Machine-learning estimates, not calculations

compound, method, remark, work of separation [J/m2]
Ni2B (101) [I4/mcm] on a CsPbBr3 (010) [Pnma] substrate, ML-estimated r2SCAN+rVV10, this method failed a lab check: work of separation, 1.17
P4/mmm MnPd(101) on I-42d AgAlSe2(101), ML-estimated r2SCAN+rVV10, this method failed a lab check: work of separation, 1.56
SrHg (100) [Pm-3m] on a Nb2Se (001) [C2/m] substrate, ML-estimated r2SCAN+rVV10, -, 1.28
Re (0001)/NbO (110) interface, ML-estimated r2SCAN+rVV10, "this method has passed no lab check, and failed one on pairs that react", 3.58
LaCuO3 (11-20) [R-3c] on a Mo (110) [Im-3m] substrate, ML-estimated r2SCAN+rVV10, -, 4.67
CuAu (110) [P4/mmm] on a Lu (0001) [P6_3/mmc] substrate, ML-estimated r2SCAN+rVV10, -, 3.63
I4/mcm Zr2Ni(101) on I4/mmm Ba4Sb2O(001), ML-estimated r2SCAN+rVV10, this method failed a lab check: work of separation, 1.36
ScNi2 (111) [Fd-3m] on a Ta2C (0001) [P-3m1] substrate, ML-estimated r2SCAN+rVV10, -, 5.19